Rough figures, taken from calculations and perturbed at random

wurtzite AlN in P63mc, Hf occupying one Al site and Si substituting for Al on neighbouring sites / approximate HSE06 / binding energy for E_F pinned at mid-gap: -0.46 eV
monoclinic HfO2 in P21/c, Zr_Hf substitution beside Si substituting for Hf / approximate HSE06 / complex binding energy, Si_Hf(+1) + Zr_Hf(0) → Si_Hf–Zr_Hf(+1): -0.03 eV
Hf0.5Zr0.5O2 in hafnia's polar orthorhombic form, with Hf and Zr in alternate (001) planes, nearest-neighbor pair of Si substituting for Hf and a C atom occupying an O site / approximate HSE06 / reaction energy gain for C_O(+2) + Si_Hf(0) → C_O–Si_Hf(+2): 3.18 eV
tetragonal SrTiO3, nearest-neighbour configuration of the F-on-O substitution and Al at a site normally held by Ti / approximate HSE06 (remark: sensitive to the host's soft mode; the perfect host can distort, which the reference lacks) / binding energy (positive if they attract) (between neutral defects): 2.78 eV
4H-SiC in P63mc, 1NN complex of a single P atom replacing Si with Cl at a site normally held by C / approximate HSE06 / complex binding energy with E_F at mid-gap: -0.04 eV
alpha-quartz SiO2 in P3221, vacant silicon site beside phosphorus replacing a silicon atom / approximate HSE06 (remark: P_Si–v_Si(-3) may not be converged; v_Si(-4) may not be converged) / fixed-charge binding energy for P_Si(+1) + v_Si(-4) → P_Si–v_Si(-3): 4.29 eV
HfSiO4 in I41/amd, complex of N substituting for O and N at a site normally held by O at nearest-neighbour separation / approximate HSE06 / binding energy (positive if they attract) (between neutral defects): 1.4 eV
diamond cubic Si in Fd-3m, Bi_Si-H_i complex / approximate HSE06 / binding energy at E_F = the valence band's top: -0.45 eV
CaF2 in Fm-3m, complex of La at a Ca site and an extra, interstitial F atom / approximate HSE06 (remark: the host may rearrange around La_Ca–F_i(-1)) / binding energy associated with La_Ca(0) + F_i(-1) → La_Ca–F_i(-1): 0.31 eV
wurtzite BeO, Be vacancy paired with a V_Be vacancy / approximate HSE06 (remark: v_Be–v_Be(-4) may not be converged; v_Be–v_Be can rearrange into a lower defect) / binding energy at E_F = mid-gap: -2.61 eV
h-BN in P63/mmc, single C atom replacing N paired with the V_N defect at nearest-neighbour distance / approximate HSE06 (remark: C_N–v_N(+2) has rearranged away from the named sites) / energy lowering upon pairing, C_N(+1) + v_N(+1) → C_N–v_N(+2): 0.33 eV
orthorhombic Si2N2O, nearest-neighbor pair of an Al_Si substitution and substitutional Al on the Si sublattice / approximate HSE06 / binding energy (positive if they attract) (Al_Si(-1) + Al_Si(-1) → Al_Si–Al_Si(-2)): -1.27 eV